Output of a DFT surrogate for possibly hypothetical materials (not simulated directly)

formula; space group; system; method; remark; result
a-Al-Si-Te-O (cation ratio Al:Si:Te = 66:19:15); -; -; ML-r2SCAN+rVV10; a learned potential made the glass; elastic modulus 107 GPa
tetragonal V5B6; No. 141; (001)-oriented surface; an ML model of the study of adsorption in HSE06 (starting from r2SCAN's structures); -; HSE06 ΔE_ads(O) -1.90 eV